Estimates for ideal, clean interfaces

formula; functional; remark; work of separation [J/m²]
P-3m1 CaMg2As2(10-11) on I-42d CuInS2(101); ML-estimated r2SCAN+rVV10; -; 0.68
Fm-3m Pb(100) on a P63mc GaN(10-10) substrate; ML-estimated r2SCAN+rVV10; this method failed a lab check: work of separation; 0.95
Fm-3m HfN(100) on P63/mmc MoTe2(0001); ML-estimated r2SCAN+rVV10; this method failed a lab check: work of separation; 1.18
I4/mcm Hf2Si(001) on a P63/mmc AuSn(10-11) substrate; ML-estimated r2SCAN+rVV10; -; 3.39